Calculated results with some random noise added

indium(III) phosphide, vacancy-assisted diffusion of substitutional yttrium on indium sites, 3- charge state | approximate HSE | ΔEm for 3D migration: 1.7 eV
ordered ferroelectric HZO (space group Pc), C_i migration, 2- charge state | approximate r²SCAN | energy barrier for migration along [1 0 0]: 1.49 eV
rutile titania (space group P42/mnm), vacancy-assisted diffusion of substitutional scandium on titanium sites, 5- charge state | approximate r²SCAN (remark: The guest and the vacancy have formal charges of one sign, so they may repel, and be kept together only by the definition) | ΔEm for 3D migration: 2.07 eV
3C-silicon carbide (space group F-43m), P_i migration, 3+ charge state | approximate r²SCAN (remark: In r2SCAN a form with the displaced host atom further from the guest, or the host further rearranged, lies up to 0.5 eV below the lowest compact form) | ΔEm for 3D migration: 1.76 eV
α-quartz germanium oxide (space group P3121), Ni_i migration, 1+ charge state, unpaired electrons: 1 | approximate HSE | energy barrier for migration along [0 0 1]: 0.22 eV
silicon, Au_i migration, 1+ charge state | approximate HSE | ΔEm for 3D migration: 0.29 eV
hexagonal boron nitride (space group P63/mmc), H_i migration, 1+ charge state | approximate r²SCAN | ΔEm for migration in the (0 0 1) plane: 0.99 eV
diamond-cubic carbon (space group Fd-3m), vacancy-assisted diffusion of substitutional sulfur on carbon sites, neutral charge state | approximate r²SCAN (remark: The program warned of excitonic_instability at the lowest form or on the highest hop, so an electronic state may not be the lowest) | ΔEm for 3D migration: 8.19 eV
zinc-blende boron arsenide (space group F-43m), Al_i migration, 3+ charge state | approximate r²SCAN | ΔEm for 3D migration: 1.82 eV